Task: estimate the ML-r²SCAN result for BaLaCuGaO<sub>5</sub> (Cm).
Answer: effective mass of a hole (m*<sub>h</sub>) 0.61 m_0

Task: estimate the ML-r2SCAN and r2SCAN+rVV10 result for Al<sub>3</sub>SbTe<sub>2</sub>Se (Pc).
Answer: electronic part of the relative permittivity (ε<sub>el</sub>) 7.32

Task: estimate the ML-r2SCAN+rVV10 result for Bi<sub>4</sub>Te<sub>3</sub>SCl<sub>4</sub> (Pc).
Answer: electron effective mass 0.33 m_0

Q: What does ML-r2SCAN+rVV10 give for the cubic GeTe (100)/Ca<sub>4</sub>P<sub>2</sub>O (001) interface (remark: this method failed a lab check)?
A: The work of separation is 0.81 J m⁻².

Task: estimate the ML-r²SCAN result for Sc<sub>3</sub>Tc on HfO<sub>2</sub> (remark: a learned potential made the glass).
Answer: work of adhesion W<sub>ad</sub> for rigid separation 3.78 J m⁻²

Task: estimate the ML-r²SCAN result for intermetallic TaTiCuZn (F-43m).
Answer: ΔE<sub>f</sub> -0.02 eV atom⁻¹

Task: estimate the ML-r²SCAN result for the (10-12) surface of CsSb(AsO4)2 (P-3).
Answer: VBM depth below vacuum 7.45 eV

Q: What does ML-r2SCAN+rVV10 give for a W (110) coating on NaCl (110) (rock salt structure) (remark: this method failed a lab check)?
A: The work of separation is 0.63 J m⁻².

Q: What does ML-r2SCAN with HSE06's shift give for zirconium barium oxide glass (Ba/(Zr+Ba) = 0.35) (remark: a learned potential made the glass; this method failed a lab check)?
A: The estimated Tauc bandgap E<sub>g</sub> is 5.22 eV.

Q: What does ML-r²SCAN give for Fe-B-Si glass (29 at.% B and 6 at.% Si, balance Fe) (remark: a learned potential made the glass; the modulus is about 15% above a fully relaxed glass's)?
A: The Young's modulus E is 203 GPa.

Q: What does ML-r2SCAN with HSE06 band edges give for Br<sub>O</sub> in silver rhodium oxide AgRhO<sub>2</sub> (R-3m) (in the growth that favours it most) (remark: further charges may be stable)?
A: The defect formation energy E^f for a mid-gap Fermi level is 2.67 eV.

Q: What does ML-r2SCAN0 give for MgTe2 (Pa-3) (remark: without LO-TO splitting)?
A: The top zone-centre optical mode is 227 cm^-1.